Estimates, from a fitted model

For each compound: ML-estimated static dielectric constant; ML-estimated band gap [electron-volts]; ML-estimated melting point [K]; ML-estimated Debye temperature [K]
Co2 O4 Sr1, 11 1.4 1757 418
Ag1 Co1 O8 S2, 7.5 2.0 907 366
Tb₀.₈₅Rb₀.₁₅S₃ (space group Cmcm), 12 2.1 1249 251
Ca2 O6 Pr1 Ta1, 28 4.4 2483 444
K6 Re2 Se7, 7.8 1.8 955 145
In1 O3 Sc1, 14 4.1 2411 510
Cl3 Er3 La2 Nb2 O17, 15 3.4 1530 329
Zn₀.₆Cd₀.₄WO₄, 15 3.8 1412 335